Neural-network predictions for materials that may not exist:

Within ML-r2SCAN meta-GGA, trigonal ZrBiSbO6 [P312] is found to have a Ranganathan–Ostoja-Starzewski anisotropy index of 0.73.